Surrogate-model predictions

With ML-HSE, we obtain for a copper–tellurium defect pair (CuZn–TeO) in wurtzite ZnO (P6$_{3}$mc) a complex binding energy (neutral defects, energy released on pairing) of 0.57 eV.
Calculations on Ag on Al's site next to C on La's site in rhombohedral LaAlO3 (R-3c) with ML-HSE yield a complex binding energy ((Ag$_{\mathrm{Al}}$–C$_{\mathrm{La}}$)$^{3+}$ formed from Ag$_{\mathrm{Al}}^{+}$ + C$_{\mathrm{La}}^{2+}$, energy released on pairing) of 1.05 eV.
With surrogate HSE, we obtain for a tellurium–beryllium defect pair (Te$_{\mathrm{O}}$–Be$_{\mathrm{i}}$) in monoclinic ZrO$_{2}$ (P2$_{1}$/c) a complex binding energy ((Te$_{\mathrm{O}}$–Be$_{\mathrm{i}}$)$^{0}$ formed from Te$_{\mathrm{O}}^{0}$ + Be$_{\mathrm{i}}^{0}$, energy released on pairing) of 0.65 eV.
Calculations on a molybdenum–molybdenum defect pair (MoW–MoW) in 2H-WSe$_{2}$ (P6$_{3}$/mmc) with ML-predicted HSE yield a complex binding energy (E$_{F}$ at midgap, energy released on pairing) of -0.16 eV.
Calculations on B on Al's site next to Mn on Al's site in wurtzite AlN (P63mc) with surrogate HSE (remark: shallow levels aren't counted) yield an E(+/0) - E$_{VBM}$ of 1.39 eV.
With surrogate HSE, we obtain for Zn on Si's site next to Zr on Si's site in α-quartz SiO2 (P3221) a complex binding energy ((Zn$_{\mathrm{Si}}$–Zr$_{\mathrm{Si}}$)$^{-}$ formed from Zn$_{\mathrm{Si}}^{-}$ + Zr$_{\mathrm{Si}}^{0}$, energy released on pairing) of 0.4 eV.
With estimated r²SCAN, we obtain for tantalum hopping between interstitial positions in Al$_{2}$O$_{3}$ (R$\bar{3}$c) (corundum, net charge 0) a migration barrier of 2.15 eV.
Calculations on S migration by the vacancy mechanism in ZrSiO4 (I41/amd) (zircon-type, on O's site, paired with a vacancy of O, charge -2) with ML-predicted HSE yield a migration barrier of 4.37 eV.
With surrogate r²SCAN, we obtain for tellurium hopping between interstitial positions in Y$_{3}$Al$_{5}$O$_{12}$ (Ia$\bar{3}$d) (garnet, doubly negative) a migration barrier of 1.18 eV.
With ML-estimated r²SCAN, we obtain for lutetium hopping between interstitial positions in Si$_{3}$N$_{4}$ (P6$_{3}$/m) (β-phase, triply positive) a migration barrier of 0.42 eV.
With ML-estimated r²SCAN, we obtain for Ag migration by the interstitial mechanism in La2O3 (P-3m1) (hexagonal, charge 0) a migration barrier of 0.76 eV.
With surrogate HSE, we obtain for a sulfur–tin defect pair (SGe–SnSi) in zinc-blende Si$_{0.5}$Ge$_{0.5}$ (F$\bar{4}$3m) (chemically ordered alloy) (remark: shallow levels aren't counted) an E(2+/+) - E$_{VBM}$ of 0.5 eV.
Calculations on a fluorine atom occupying a nitrogen lattice site adjacent to vanadium in an interstitial position in wurtzite GaN with ML-estimated HSE (remark: shallow levels aren't counted) yield an E(4+/3+) - E$_{VBM}$ of 1.23 eV.
Calculations on a magnesium–yttrium defect pair (MgSc–YSc) in cubic Sc$_{2}$O$_{3}$ (Ia$\bar{3}$) with ML-HSE (remark: shallow levels aren't counted) yield an E(+/0) - E$_{VBM}$ of 0.69 eV.
With ML-estimated HSE, we obtain for a sodium–vacancy defect pair (NaHf–VO) in ordered Hf$_{0.5}$Zr$_{0.5}$O$_{2}$ (Pc) (chemically ordered alloy) a complex binding energy ((Na$_{\mathrm{Hf}}$–Vac$_{\mathrm{O}}$)$^{2-}$ formed from Na$_{\mathrm{Hf}}^{3-}$ + Vac$_{\mathrm{O}}^{+}$, energy released on pairing) of 1.28 eV.
Calculations on a sulfur–nitrogen defect pair (S$_{\mathrm{As}}$–N$_{\mathrm{i}}$) in zinc-blende BAs with estimated HSE yield a complex binding energy ((S$_{\mathrm{As}}$–N$_{\mathrm{i}}$)$^{0}$ formed from S$_{\mathrm{As}}^{+}$ + N$_{\mathrm{i}}^{-}$, energy released on pairing) of 1.48 eV.